Read every value below as a machine-learned estimate of what the stated method would give, not as a calculation or measurement. Some random noise has been added.

The ML-predicted HSE result for the binding energy Eb (neutral pair from neutral constituents, energy cost of separating the pair) of H on Ge's site next to interstitial Pd in zinc-blende SiGe (F-43m, an ordered alloy) is about 3.0 eV.
For a system consisting of a single palladium interstitial held at a vacancy decorated with four S on adjacent substitutional sites in diamond cubic Si (Fd-3m), the ML-predicted HSE sequential binding energy (energy with which the preformed neutral cluster holds one further neutral interstitial) is 1.3 eV.
The ML-predicted HSE E_bind (energy released on pairing) for neutral defects for Sr on Ge's site next to interstitial Cr in diamond-cubic Ge (Fd-3m) is 2.0 eV.
If ML-predicted HSE is used for F on Ge's site next to Zr on Si's site in zinc-blende SiGe (F-43m, an ordered alloy), the resulting complex binding energy (positive if bound) for neutral pair from neutral constituents is 2.86 eV.
For the ruthenium–tungsten complex (Ru_{i}–W_{i}) in diamond cubic silicon (Fd-3m), we find the ML-predicted HSE binding energy of the complex (neutral pair from neutral constituents, energy cost of separating the pair) to be 1.3 eV.
This section concerns a complex of one vacancy and one Sn and three Mg on adjoining lattice sites in α-Ge (remark: all defects neutral), whose cumulative binding energy in ML-predicted HSE is 3.94 eV.
For the complex formed by Bi substituting for Si and an interstitial vanadium atom in zinc-blende Si0.5Ge0.5 (F-43m, #216, ordered alloy), we find the ML-predicted HSE E_bind (neutral defects, energy released on pairing) to be about -0.11 eV.
The table lists the ML-predicted HSE pair binding energy (neutral defects, energy released on pairing) for the Se–Ta complex (Se_{Ge}–Ta_{Ge}) in diamond-cubic Ge as 1.6 eV.
If ML-predicted HSE is used for a cluster of two Si and two Zn substituted next to a vacancy in Ge, the resulting total binding energy (neutral cluster relative to all its separate neutral parts, positive if bound) is 1.7 eV.
Estimated pair binding energy (neutral pair from neutral constituents, positive if bound) for a Br atom occupying a Ge lattice site neighboring the Ge vacancy in zincblende SiGe (long-range-ordered alloy) (ML-predicted HSE): 2.8 eV.
Turning to Br on Si's site next to Y on Si's site in diamond cubic Si (Fd-3m), the ML-predicted HSE binding energy for neutral defects (positive means attraction) amounts to about 3.2 eV.
Q: What is the ML-predicted HSE total complex binding energy (summed formation energies of the neutral constituents minus that of the neutral cluster) for a monovacancy with one Sb and two In substituted in its first shell in α-germanium? A: about 3.83 eV.
The short answer is that the ML-predicted HSE pairing energy for neutral pair from neutral constituents (positive if bound) for C at a substitutional site next to Zn at a substitutional site in diamond-cubic germanium is 0.50 eV.
